Values estimated by a neural network for real and hypothetical materials (not calculations):

ML-r2SCAN+U gives monoclinic V(AsO₄)F (P2/c) a mh* of 13 mₑ.